Values estimated by a neural network for real and hypothetical materials:

ML-r²SCAN run on Sc2ZrNiMg2Mo3 (space group Amm2, #38) finished: VLT (10 nm film) = 19.0 %
ML-r²SCAN run on LaSc6Se8 (space group R-3, #148), neutral vacancy on the lanthanum sublattice (V_La), La-rich growth conditions finished: total magnetic moment change ΔM = 0.00 μ_B